Rough figures, taken from calculations and perturbed at random

Compound, Case, Theory, E_b (energy released on pairing) for Sn_Hf^{0} + Y_Hf^{0} → (Sn_Hf–Y_Hf)^{0} [eV]
baddeleyite-type HfO2, Sn_Hf–Y_Hf center, approximate HSE06, 0.34